According to ML-r2SCAN+rVV10, Br1 F25 Ra1 Rh3 Ta3 in P4/mmm, no. 123 has a formation energy from the elements of -2.9 eV per atom.

At the ML-r²SCAN level, Tc on top of a-ZrO2, with 2 interfacial O atoms per nm² (remark: a learned potential made the glass; this method failed a lab check) shows an EWF of 4.3 eV.

At the ML-r2SCAN+rVV10 with HSE06 band edges level, the Ag2SiS3(001) [P21/c]/NaI(110) [Fm-3m] heterointerface shows a valence band offset (Ag2SiS3 relative to NaI) of 0.6 eV.

At the ML-r2SCAN+rVV10 level, amorphous Sr0.64B0.36O1.18 (remark: a learned potential made the glass) shows a modulus of elasticity in tension of 53 GPa.

At the ML-r²SCAN level, Ca2 Gd1 O6 Ta1 in P21/c, no. 14 shows an optical permittivity ε_opt of 4.2.

According to ML-r2SCAN+rVV10, BiSbAsSe5 in C2/m (remark: without LO-TO splitting) has a highest-frequency Γ mode without LO–TO splitting of 231 cm⁻¹.

At the ML-r2SCAN+rVV10 level, Mg3 Se1 Te2 in Cc, no. 9 shows an average lattice thermal conductivity κ_L at 300 K without isotope scattering (Boltzmann transport equation, r2SCAN) of 9 W/m·K.

According to an ML model of a dielectric-dependent hybrid + spin-orbit coupling, the β-Ga2O3/β-AlGaO3 heterojunction, (010) orientation, at the in-plane lattice constant of β-In0.25Ga1.75O3 (remark: this method failed a lab check) has a conduction band offset (β-AlGaO3 relative to β-Ga2O3) of 1.0 eV.

At the ML-r²SCAN level, Ca7 O2 Sb3 in I4/mmm, no. 139 shows an incompressibility of 54 GPa.

According to ML-r2SCAN with HSE06's shift, amorphous Al0.93Y0.07O1.5 (remark: a learned potential made the glass; this method failed a lab check) has an estimated E_Tauc of 5.7 eV.

At the ML-r²SCAN level, Ca2 Nd1 O6 Pa1 in P21/c, no. 14 shows a modulus of elasticity in shear of 55 GPa.

At the ML-r2SCAN+rVV10 level, the CdTe(111)B [F-43m]/Pm(0001) [P63/mmc] interface (remark: this method failed a lab check) shows an ideal work of separation of 2.2 J m⁻².

At the ML-r²SCAN level, Be in W at 700 K shows a ΔG_seg at grain boundaries of -1.8 eV.

According to an ML model of a dielectric-dependent hybrid + spin-orbit coupling, the PbHf0.25Sn0.75O3/LaScO3 heterojunction, (001) orientation, at the in-plane lattice constant of KNbO3 (remark: this method failed a lab check) has a conduction band offset (LaScO3 relative to PbHf0.25Sn0.75O3) of 2.4 eV.

At the ML-r²SCAN level, As2 Er3 H12 N6 Y9 in P4/nmm, no. 129 shows a Drude plasma energy ħΩ_p of 1.0 eV.

According to ML-r2SCAN with HSE06 band edges, Mg on Rb's site in Rb2MgH4 in I4/mmm (remark: further charges may be stable) has an acceptor ionization energy (1−/0) of 3.4 eV.

According to ML-r²SCAN, Nd2 O7 Si2 in Fd-3m, no. 227 (temperature: 300) has an average lattice thermal conductivity κ_L at 300 K without isotope scattering (Boltzmann transport equation, r2SCAN) of 5 W/m·K.

According to an ML model of the study of a defect (r2SCAN+rVV10, against HSE06's band edges), a S_Cl center in Cl8 Mg3 Tl2 in C2/m, no. 12 (remark: further charges may be stable) has an E_f(defect) at E_F = (E_V + E_C)/2 for the most favorable chemical potentials of 0.4 eV.

According to ML-r2SCAN+rVV10 with HSE06 band edges, Pb(111) on KTaO3(110) (cubic perovskite structure) has an electron injection barrier of -0.5 eV.

At the ML-r2SCAN+rVV10 level, Se4 Sr1 Te1 in P21/c, no. 14 shows an incompressibility of 31 GPa.

According to ML-r²SCAN, B3 Co4 Ge15 Nb31 Ta3 in Pmmn, no. 59 has a formation energy from the elements of -0.5 eV per atom.

According to ML-r2SCAN+rVV10 with HSE06 band edges, the Cs2GeF6(110) [Fm-3m]/TeO2(101) [P41212] heterointerface has a valence band offset (Cs2GeF6 relative to TeO2) of -3.1 eV.

At the ML-r²SCAN level, LaCu3O6 in R3m shows a hole effective mass m_p* of 5 mₑ.

According to ML-r2SCAN+rVV10, As4 Ga4 S3 Se4 Si1 in P-3, no. 147 has an incompressibility of 30 GPa.

At the ML-r2SCAN with HSE06 band edges level, the ZrB12/InAlAs2(001) contact (remark: this method failed a lab check) shows an electron injection barrier of 0.4 eV.

According to ML-HSE06, amorphous As15Se85 (remark: a learned potential made the glass) has an estimated bandgap without tail states of 2.2 eV.

At the ML-r²SCAN level, a Lu3 Na1 O12 Ru2 W2(110) slab in C2/m, no. 12 shows a γ_surf of 1.4 J m⁻².

At the ML-r2SCAN+rVV10 level, Bi2 Cr1 In3 Te9 in P2, no. 3 shows an estimated energy gap of 0.4 eV.

At the ML-HSE06 + spin-orbit coupling level, the MgSe/MgS0.25Se0.4375Te0.3125 heterojunction, (001) orientation, at the in-plane lattice constant of InP (remark: this method failed a lab check) shows a valence band offset (MgSe relative to MgS0.25Se0.4375Te0.3125) of -0.9 eV.

At the ML-HSE06 level, Ag6 As6 Ba1 Ca3 Sr2 in P-1, no. 2 shows an optical permittivity ε_opt of 12.

According to ML-r²SCAN, Cu3 Mg13 in Amm2, no. 38 has an estimated energy gap of 0.0 eV.

At the ML-r2SCAN+rVV10 level, Hg1 In2 Mg3 Na2 S8 in P2/m, no. 10 (remark: without LO-TO splitting) shows a highest-frequency Γ mode without LO–TO splitting of 356 cm⁻¹.